Calculated results with some random noise added

| compound | space group | system | theory | remark | result |
|---|---|---|---|---|---|
| β-Ga2O3 | C2/m | Fe on Ga's site next to N on O's site | approximate hybrid DFT (HSE06) | the host may rearrange around Fe_Ga–N_O(+4); Fe_Ga–N_O(+4) may not be converged; Fe_Ga–N_O(+2) has rearranged away from the named sites; the host may rearrange around Fe_Ga–N_O(+2) | (2+/4+) thermodynamic transition level above the valence band edge 1.33 eV |
| Si | - | (C_Si + C_Si) complex | approximate hybrid DFT (HSE06) | - | binding energy (C_Si[0] + C_Si[0] + e⁻ → (C_Si-C_Si)[-], positive = bound) -0.65 eV |